| formula | symmetry | functional | remark | result |
|---|---|---|---|---|
| Ca3Hf4Co4Cu11Sn2 (11-22) surface | P-6m2, no. 187 | ML-r²SCAN | - | surface energy σ 1.44 J/m2 |
| Zn0.8125Cd0.1875S0.125Te0.875/indium phosphide heterostructure on a (001) GaSb substrate | - | ML-HSE06 with spin–orbit coupling | this method failed a lab check | conduction band offset ΔEc (positive if lower in Zn0.8125Cd0.1875S0.125Te0.875) -0.78 eV |
| tetragonal Ba2MgSi2O7 | - | ML-r²SCAN | - | static dielectric constant κ 7.9 |
| Al3Ni6Te10Se5 | P6_3/mmc, no. 194 | ML-HSE | - | estimated E_gap 0.00 eV |
| MgFe2O4 (110) surface | P4_122, no. 91 | ML-r2SCAN+U+rVV10 | - | ionisation energy 5.50 eV |
| a-S0.28Se0.24Te0.21Mg0.18Sb0.09 | - | an ML model of a learned potential | - | mass density 4.23 g/cm³ |
| Fm-3m titanium carbide (100)/P-3m1 titanium disulfide (0001) | - | ML-r2SCAN+rVV10 with HSE06 band edges | this method failed a lab check | ΦBn 0.18 eV |
| La6SiP2Te3 (131) surface | C2/m, no. 12 | ML-r2SCAN+rVV10 | - | workfunction 2.99 eV |